# ML estimates for known or invented materials (not simulated directly)

ML-DFT-r2SCAN run on Lu on amorphous ZrO2 (remark: a learned potential made the glass) finished: unrelaxed work of separation = 5.23 J/m2
ML-DFT-r2SCAN run on RuMgBi2O6 (P21/c) finished: optical dielectric constant = 7.85
ML-r²SCAN+U run on Gd2SbCoO6 (R-3) finished: hole eff. mass = 1.75 mₑ
ML-DFT-r2SCAN run on Hf2Zr9PbO24 (C2), neutral O vacancy, O-rich finished: formation enthalpy = 2.02 eV
ML-r²SCAN+rVV10 run on Pd3Ta4S16 (C2/m) finished: predicted band gap = 0.00 eV
ML-DFT-r2SCAN run on amorphous Al33Mg31La19Si17 oxide (remark: a learned potential made the glass) finished: formation energy per atom (ΔE_f) = -3.17 eV atom⁻¹
ML-r²SCAN+rVV10 run on P-43m copper tantalum selenide (110)/P41212 tellurium dioxide (101) interface (remark: this method failed a lab check) finished: ideal work of separation = 0.57 J/m2
ML-r²SCAN+U, with HSE06's ε∞ run on RhAl7Be4O16 (Pm) finished: static dielectric constant κ = 8.2
ML-r²SCAN+rVV10 run on P4/mmm Ba2Nb5O9(001)/P41212 MgAs4(100) interface (remark: this method failed a lab check) finished: ideal work of separation = 0.87 J/m2
ML-DFT-HSE06 run on Zn8BeHf3N10 (Cc) finished: predicted band gap = 2.79 eV
ML-r²SCAN+rVV10 run on Bi4Ga3Pr3 (I-43d), paired Ga-on-Bi and Bi-on-Ga antisites, charge: 0 finished: energy cost of swapping two nearby atoms = 1.27 eV
an ML model of a dielectric-dependent hybrid + spin-orbit coupling run on junction between β-Al0.75In0.5Ga0.75O3 and β-Ga2O3 on β-In0.5Ga1.5O3(001) (remark: this method failed a lab check) finished: conduction band offset (β-Ga2O3 relative to β-Al0.75In0.5Ga0.75O3) = -0.22 eV
ML-r²SCAN+rVV10 with HSE06 band edges run on Pnnm Pd2B(110) on F-43m beryllium telluride (110) (remark: this method failed a lab check) finished: barrier height Φ_Bn = 1.62 eV
ML-r²SCAN+rVV10 run on AgZn2GaTe4 (I-42m), Ga and Zn on each other's sites, charge: 0 finished: energy cost of swapping two nearby atoms = 0.18 eV
ML-DFT-r2SCAN run on AlTl2KF6 (Fm-3m), for T = 300 K finished: lattice thermal conductivity κ_pure of isotopically pure material = 0.78 W/(m K)
ML-DFT-r2SCAN run on amorphous Zr18.7Hf11.9Al5.4O53.8N10.2 (remark: a learned potential made the glass) finished: low-frequency dielectric constant = 22.1